These calculated values have been blurred a little, so none is exact

approximate HSE06 hybrid DFT gives C on O's site next to Sr on Zr's site in monoclinic ZrO2 [P21/c] a pairing energy (Fermi level at the conduction band minimum, energy cost of separating the pair) of -1 eV. approximate HSE06 hybrid DFT gives Al on Y's site next to F on O's site in cubic Y2O3 [Ia-3] a pairing energy ((Al_Y–F_O)⁺² from Al_Y⁺¹ + F_O⁺¹, energy cost of separating the pair) of 0.57 eV. approximate HSE06 hybrid DFT gives a gallium–scandium defect pair (Ga_i–Sc_Ga) in wurtzite GaN [No. 186] (remark: Sc_Ga–Ga_i(+1) has rearranged away from the named sites) a pairing energy ((Sc_Ga–Ga_i)⁺¹ from Sc_Ga⁰ + Ga_i⁺¹, energy cost of separating the pair) of -0.03 eV. approximate HSE06 hybrid DFT predicts that a fluorine–carbon defect pair (F_O–C_O) in alpha-Al2O3 [No. 167] (remark: C_O–F_O(+7) has rearranged away from the named sites; C_O–F_O(+7) may not be converged; C_O(+6) may not be converged) has a pairing energy ((C_O–F_O)⁺⁷ from C_O⁺⁶ + F_O⁺¹, energy cost of separating the pair) of -2.31 eV. approximate HSE06 hybrid DFT predicts that a lithium–platinum defect pair (Li_i–Pt_Si) in diamond cubic Si has a pairing energy ((Pt_Si–Li_i)⁰ from Pt_Si⁻¹ + Li_i⁺¹, energy cost of separating the pair) of 0.56 eV. approximate HSE06 hybrid DFT predicts that a magnesium–aluminum defect pair (Mg_Ti–Al_Ti) in tetragonal SrTiO3 [No. 140] (remark: sensitive to the host's soft mode; the perfect host can distort, which the reference lacks) has a pairing energy (Fermi level in the middle of the gap, energy cost of separating the pair) of -0.5 eV. approximate HSE06 hybrid DFT predicts that Na on Zn's site next to a vacancy of Zn in zinc-blende ZnS [F-43m] (remark: Na_Zn–v_Zn can rearrange into a lower defect) has a pairing energy ((Na_Zn–Va_Zn)⁻¹ from Na_Zn⁻¹ + Va_Zn⁰, energy cost of separating the pair) of 0.16 eV. approximate HSE06 hybrid DFT gives a vacancy–sulfur defect pair (Va_C–S_C) in 4H-SiC a pairing energy ((S_C–Va_C)⁺¹ from S_C⁺¹ + Va_C⁰, energy cost of separating the pair) of 1.99 eV.